Machine-learning estimates for possibly hypothetical materials (not first-principles results).

## AlRh8Zr3 (space group Pm, No. 6)
ML-DFT-r2SCAN results
shear modulus: 83 GPa